AuSbSe$_2$ [C2/c] | ML-r2SCAN+rVV10 shifted to the HSE06 gap | photon energy at which the direct absorption coefficient reaches 1 μm⁻¹ 1.71 eV
Se10H17TaO [P-1] | ML-r2SCAN+rVV10 shifted to the HSE06 gap | photon energy at which the direct absorption coefficient reaches 1 μm⁻¹ 2.35 eV
C$_8$H$_4$Br$_4$N$_2$O$_4$ [C2/c] | ML-r2SCAN+rVV10 shifted to the HSE06 gap | photon energy at which the direct absorption coefficient reaches 1 μm⁻¹ 3.36 eV
RbLiIrF6 [P312] | ML-r2SCAN shifted to the HSE06 gap | photon energy at which the direct absorption coefficient reaches 1 μm⁻¹ 2.27 eV
Zn$_2$PoS$_4$ [P$\bar{6}$m2] | ML-r2SCAN shifted to the HSE06 gap | photon energy at which the direct absorption coefficient reaches 1 μm⁻¹ 2.17 eV
KCsI$_2$ [P4/mmm] | ML-r2SCAN shifted to the HSE06 gap with spin–orbit coupling | photon energy at which the direct absorption coefficient reaches 1 μm⁻¹ 4.60 eV
AlH$_{10}$C$_7$ [C2/m] | ML-r2SCAN+rVV10 shifted to the HSE06 gap | photon energy at which the direct absorption coefficient reaches 1 μm⁻¹ 4.02 eV
Ni$_2$Sr$_2$GeS$_2$O$_{12}$ [Pm] | ML-r2SCAN+U shifted to the HSE06 gap | photon energy at which the direct absorption coefficient reaches 1 μm⁻¹ 5.42 eV